Predictions of a model fitted to DFT for possibly hypothetical materials (not calculations)

We ran ML-DFT (r2SCAN) on Mg and Y on each other's sites in Y3Mg2NbN6 (C2/m) (charge: 0) and found that its energy to exchange two nearby atoms is 0.15 eV.